## TaFe2SnBO8 [P21/c]
ML-r²SCAN+U results
estimated hydrostatic deformation potential of the gap (dE_g/dlnV): 1.3 eV

## C5H5CuBrN3O [C2/c]
ML-r²SCAN+rVV10 results
estimated hydrostatic deformation potential of the gap (dE_g/dlnV): 0.3 eV

## Ca2PtO4 [Pbam, orthorhombic]
ML-DFT (r2SCAN) results
estimated hydrostatic deformation potential of the gap (dE_g/dlnV): -0.8 eV

## Ag3SbS4 [P-43n, cubic]
ML-DFT (r2SCAN) results
estimated hydrostatic deformation potential of the gap (dE_g/dlnV): -0.8 eV

## (FH4)2NaRh(FO2)6 [Fm-3, cubic]
ML-DFT (r2SCAN) results
estimated hydrostatic deformation potential of the gap (dE_g/dlnV): 0.1 eV

## C11H13N2O5PCd [P21, monoclinic]
ML-r²SCAN+rVV10 results
estimated hydrostatic deformation potential of the gap (dE_g/dlnV): 1.1 eV

## Li4Zn3Cu3O8 [P1]
ML-r²SCAN+U results
estimated hydrostatic deformation potential of the gap (dE_g/dlnV): 0.1 eV

## SrAcAgSe3 [Pnma, orthorhombic]
ML-r²SCAN+rVV10 results
estimated hydrostatic deformation potential of the gap (dE_g/dlnV): 1.5 eV

## CdMnTi2O6 [R3]
ML-r²SCAN+U results
estimated hydrostatic deformation potential of the gap (dE_g/dlnV): 3.6 eV

## K2In2Se3 [C2/m, monoclinic]
ML-r²SCAN+rVV10 results
estimated hydrostatic deformation potential of the gap (dE_g/dlnV): -2.4 eV

## RbTmSbAsPt [C2/m, monoclinic]
ML-DFT (r2SCAN) results
remark: 4f levels left out
estimated hydrostatic deformation potential of the gap (dE_g/dlnV): 0.2 eV

## La3AuO6 [P-1, triclinic]
ML-DFT (r2SCAN) results
estimated hydrostatic deformation potential of the gap (dE_g/dlnV): -2.4 eV